Surrogate-model predictions

Ir(001) on Ti-terminated Ti5Si3(0001) (Mn5Si3 type) was studied in estimated r2SCAN+rVV10 (remark: this method has passed no lab check, and failed one on pairs that react), where its work of separation W_sep equals 5.37 J/m^2.
Within estimated r2SCAN+rVV10, Pd4S(100) (P-421c) grown on Sr2Sn(100) (Pnma) (remark: this method failed a lab check: work of separation) is found to have a work of separation W_sep of 2.54 J/m^2.
Ti5Te4(110) (I4/m) grown on Ba3GeO(010) (Pnma) was studied in estimated r2SCAN+rVV10 (remark: this method failed a lab check: work of separation), where its work of separation W_sep equals 0.96 J/m^2.
Within estimated r2SCAN+rVV10, Sb2Se3(100) (Pnma) grown on BiOCl(001) (P4/nmm) is found to have a work of separation W_sep of 0.22 J/m^2.
Na(100) (Im-3m) grown on KLaTe2(10-14) (R-3m) was studied in estimated r2SCAN+rVV10 (remark: this method failed a lab check: work of separation), where its work of separation W_sep equals 0.35 J/m^2.
Lu(0001) (P63/mmc) grown on Ba4As2O(101) (I4/mmm) was studied in estimated r2SCAN+rVV10 (remark: this method failed a lab check: work of separation), where its work of separation W_sep equals 1.2 J/m^2.
Within estimated r2SCAN+rVV10, LaNi2(110) (Fd-3m) grown on ScF3(110) (Pm-3m) (remark: this method failed a lab check: work of separation) is found to have a work of separation W_sep of 1.08 J/m^2.
Within estimated r2SCAN+rVV10, Al(110) (Fm-3m) grown on BaSnO3(100) (Pm-3m) (remark: this method failed a lab check: work of separation) is found to have a work of separation W_sep of 1.98 J/m^2.
ScSe(100) (Fm-3m) grown on ZrRh3(110) (Pm-3m) was studied in estimated r2SCAN+rVV10, where its work of separation W_sep equals 3.16 J/m^2.
Im-3m Li(110) on P3121 B2O3(01-11) was studied in estimated r2SCAN+rVV10 (remark: this method failed a lab check: work of separation), where its work of separation W_sep equals 0.9 J/m^2.
IrF3(10-14) (R-3c) grown on Lu2O3(110) (Ia-3) was studied in estimated r2SCAN+rVV10, where its work of separation W_sep equals 2.77 J/m^2.
Ba2OTe(001) (P4/nmm) grown on AgScO2(01-12) (R-3m) was studied in estimated r2SCAN+rVV10, where its work of separation W_sep equals 0.5 J/m^2.